# Learned estimates of DFT results for materials that may not exist (not simulated directly)

Within ML-r2SCAN+rVV10, Bi<sub>2</sub>Ni (C2/m) is found to have an electronic density of states at the Fermi level N(E<sub>F</sub>) of 0.46 per eV per atom. Within ML-r²SCAN, Ta2TiV6Ir27 (P212121) is found to have an electronic density of states at the Fermi level N(E<sub>F</sub>) of 0.49 per eV per atom. Within ML-r²SCAN, LaRu4AlGa2 (R-3m) is found to have an electronic density of states at the Fermi level N(E<sub>F</sub>) of 0.7 per eV per atom. Within ML-r²SCAN, CuCeSb<sub>2</sub> (P4/nmm) is found to have an electronic density of states at the Fermi level N(E<sub>F</sub>) of 0.51 per eV per atom. Within ML-r²SCAN, Ca2NiIrBa2 (Pmmm) is found to have an electronic density of states at the Fermi level N(E<sub>F</sub>) of 0.63 per eV per atom. Within ML-r²SCAN, Al<sub>3</sub>In<sub>8</sub>Sr<sub>3</sub> (C2/m) is found to have an electronic density of states at the Fermi level N(E<sub>F</sub>) of 0.37 per eV per atom. Within ML-r2SCAN+rVV10, YNi6Te8 (R-3) is found to have an electronic density of states at the Fermi level N(E<sub>F</sub>) of 0.57 per eV per atom. Within ML-r²SCAN, Co7Zn6Ge2 (Fd-3m) is found to have an electronic density of states at the Fermi level N(E<sub>F</sub>) of 0.39 per eV per atom. Within ML-r2SCAN+rVV10, Sn<sub>4</sub>CuRh<sub>3</sub>Sr<sub>2</sub> (P-4m2) is found to have an electronic density of states at the Fermi level N(E<sub>F</sub>) of 0.61 per eV per atom. Within ML-r²SCAN, ZnIr<sub>4</sub>AgMg<sub>2</sub> (P4/mmm) is found to have an electronic density of states at the Fermi level N(E<sub>F</sub>) of 0.67 per eV per atom. Hf<sub>15</sub>YN<sub>8</sub> (Imm2) was studied in ML-r²SCAN, where its electronic density of states at the Fermi level N(E<sub>F</sub>) equals 0.44 per eV per atom. Y<sub>2</sub>HfSn<sub>9</sub>AsW<sub>9</sub> (Cm) was studied in ML-r²SCAN, where its electronic density of states at the Fermi level N(E<sub>F</sub>) equals 0.35 per eV per atom. Within ML-r²SCAN, Ti<sub>24</sub>Ca<sub>2</sub>Si<sub>4</sub>O<sub>15</sub> (P4) is found to have an electronic density of states at the Fermi level N(E<sub>F</sub>) of 0.34 per eV per atom. Ag<sub>2</sub>PtNi<sub>5</sub> (Cmmm) was studied in ML-r²SCAN, where its electronic density of states at the Fermi level N(E<sub>F</sub>) equals 0.9 per eV per atom. Within ML-r²SCAN, Al<sub>6</sub>Ge<sub>3</sub>Sb<sub>2</sub> (Ibam) is found to have an electronic density of states at the Fermi level N(E<sub>F</sub>) of 0.09 per eV per atom. Within ML-r²SCAN, Al<sub>2</sub>IrSr (Cmcm) is found to have an electronic density of states at the Fermi level N(E<sub>F</sub>) of 0.44 per eV per atom.